Estimates for ideal, clean interfaces

Within ML-r²SCAN+rVV10, Ir(001) on B-ended VB2(0001) (aluminium diboride structure) (remark: this method has passed no lab check, and failed one on pairs that react) is found to have an ideal work of separation of 5.2 J/m^2.
In (101) [I4/mmm]/SrMg (100) [Pm-3m] was studied in ML-r²SCAN+rVV10, where its ideal work of separation equals 1.5 J/m^2.
Within ML-r²SCAN+rVV10, Tm (10-11) [P63/mmc]/MgSiAs2 (110) [I-42d] (remark: this method failed a lab check: work of separation) is found to have an ideal work of separation of 2.5 J/m^2.
V5Si3 (100) [I4/mcm]/HfRu (100) [Pm-3m] was studied in ML-r²SCAN+rVV10, where its ideal work of separation equals 6.1 J/m^2.
Pt2Si (101) [I4/mmm]/Pa (101) [I4/mmm] was studied in ML-r²SCAN+rVV10, where its ideal work of separation equals 4.1 J/m^2.
Within ML-r²SCAN+rVV10, the Sc-terminated aluminium diboride-type ScB2 (11−21)/Ca (001) interface (remark: this method has passed no lab check, and failed one on pairs that react) is found to have an ideal work of separation of 1.3 J/m^2.
Within ML-r²SCAN+rVV10, SrHg (111) [Pm-3m]/CoSi2 (111) [Fm-3m] is found to have an ideal work of separation of 1.8 J/m^2.
Fm-3m K2O(111) on Cmce P(010) was studied in ML-r²SCAN+rVV10, where its ideal work of separation equals 0.4 J/m^2.
BeTe (100) [F-43m]/RbGeI3 (110) [Pm-3m] was studied in ML-r²SCAN+rVV10, where its ideal work of separation equals 0.3 J/m^2.
Within ML-r²SCAN+rVV10, SrZrO3 (001) [Pnma]/UO3 (110) [Pm-3m] is found to have an ideal work of separation of 2.3 J/m^2.
Sr2ZnN2 (001) [I4/mmm]/KTaO3 (110) [Pm-3m] was studied in ML-r²SCAN+rVV10, where its ideal work of separation equals 0.9 J/m^2.
Nb3Ge (111) [Pm-3n]/PtCoO2 (0001) [R-3m] was studied in ML-r²SCAN+rVV10, where its ideal work of separation equals 6 J/m^2.
Within ML-r²SCAN+rVV10, Gd2BiO2 (001) [I4/mmm]/MgSiAs2 (101) [I-42d] (remark: this method failed a lab check: work of separation) is found to have an ideal work of separation of 1.7 J/m^2.
Within ML-r²SCAN+rVV10, TiAl3 (001) [I4/mmm]/LaTaO4 (100) [P21/c] (remark: this method failed a lab check: work of separation) is found to have an ideal work of separation of 1.4 J/m^2.
TaRu (101) [P4/mmm]/VNi3 (112) [I4/mmm] was studied in ML-r²SCAN+rVV10, where its ideal work of separation equals 5.1 J/m^2.
TaIr3 (110) [Pm-3m]/Zr (10-10) [P63/mmc] was studied in ML-r²SCAN+rVV10, where its ideal work of separation equals 5.7 J/m^2.